Rough figures, taken from calculations and perturbed at random

Task: estimate the approximate DFT-HSE06 result for Si on Ga's site next to a vacancy of Ga in InGaZnO4 in P2/m (an ordered alloy) (remark: the host may rearrange around Si_Ga–v_Ga(+1); Si_Ga–v_Ga can rearrange into a lower defect).
Answer: (+/2-) level relative to the valence band maximum 1.52 eV

Task: estimate the approximate DFT-HSE06 result for N on Si's site next to N on Si's site in diamond cubic Si in Fd-3m.
Answer: binding energy of the complex (neutral defects, positive = bound) 2.87 eV

Q: What does approximate DFT-HSE06 give for the Be_Ga–Ca_Ga center in hexagonal gallium mononitride?
A: The (-/2-) level relative to the valence band maximum is 1.56 eV.

Q: What does approximate DFT-HSE06 give for the S_N–V_B center in zincblende boron nitride (remark: S_N–v_B(0) has rearranged away from the named sites)?
A: The binding energy of the complex (neutral defects, positive = bound) is 7.89 eV.